# Machine-learning estimates for materials that may not exist (not simulated directly)

BeB2O4 (P-1, triclinic) / ML-r²SCAN / hole mass 2.84 m_e
ordered Sr0.5Ca2.5P2 (C2/m, monoclinic) / ML-r²SCAN+rVV10 / hole mass 0.58 m_e